Machine-learning estimates for real and hypothetical materials (not calculations).

Calculations on an IrO$_{2}$ contact to 3C-SiC(110) with ML-r2SCAN with HSE06 band edges (remark: this method failed a lab check) yield a Schottky barrier to the conduction band of 1.07 eV. With ML-r2SCAN with HSE06 band edges, we obtain for a HfNi$_{2}$Ga contact to Si(100), with interfacial Ti (remark: this method failed a lab check) a Schottky barrier to the conduction band of 0.37 eV. With ML-r2SCAN with HSE06 band edges, we obtain for an Au$_{3}$Zn contact to Si(111) (remark: this method failed a lab check) a Schottky barrier to the conduction band of 0.77 eV. Calculations on a PtPb$_{4}$ contact to Ge(100) with ML-r2SCAN with HSE06 band edges (remark: this method failed a lab check) yield a Schottky barrier to the conduction band of 0.67 eV. With ML-r2SCAN with HSE06 band edges, we obtain for a NiGe contact to AlGaN$_{2}$(0001) (remark: this method failed a lab check) a Schottky barrier to the conduction band of 1.97 eV. With ML-r2SCAN with HSE06 band edges, we obtain for La3Sn7 on InP(110) (remark: this method failed a lab check) a Schottky barrier to the conduction band of 0.23 eV. Calculations on a NbS contact to Si(110) with ML-r2SCAN with HSE06 band edges (remark: this method failed a lab check) yield a Schottky barrier to the conduction band of 0.22 eV. Calculations on a HfIr$_{3}$ contact to InAs(100) with ML-r2SCAN with HSE06 band edges (remark: this method failed a lab check) yield a Schottky barrier to the conduction band of -0.31 eV. With ML-r2SCAN with HSE06 band edges, we obtain for a RhSn$_{2}$ contact to GaN(0001) (remark: this method failed a lab check) a Schottky barrier to the conduction band of 0.78 eV. Calculations on a La contact to c-BN(001) with ML-r2SCAN with HSE06 band edges (remark: this method failed a lab check) yield a Schottky barrier to the conduction band of 3.59 eV. Calculations on a Sc$_{5}$Si$_{3}$ contact to N-terminated diamond(100) with ML-r2SCAN with HSE06 band edges (remark: this method failed a lab check) yield a Schottky barrier to the conduction band of 3.47 eV. Calculations on YSb on Si(110) with ML-r2SCAN with HSE06 band edges (remark: this method failed a lab check) yield a Schottky barrier to the conduction band of 0.55 eV. Calculations on a MoAl$_{5}$ contact to O-terminated diamond(100) with ML-r2SCAN with HSE06 band edges (remark: this method failed a lab check) yield a Schottky barrier to the conduction band of 2.98 eV. Calculations on a Hf$_{2}$Au contact to Si(111), with interfacial Al with ML-r2SCAN with HSE06 band edges (remark: this method failed a lab check) yield a Schottky barrier to the conduction band of 0.41 eV. With ML-r2SCAN with HSE06 band edges, we obtain for a LuSi contact to O-terminated diamond(111) (remark: this method failed a lab check) a Schottky barrier to the conduction band of 3.38 eV. With ML-r2SCAN with HSE06 band edges, we obtain for a MgB$_{2}$ contact to AlGaN$_{2}$(0001) (remark: this method failed a lab check) a Schottky barrier to the conduction band of 1.64 eV.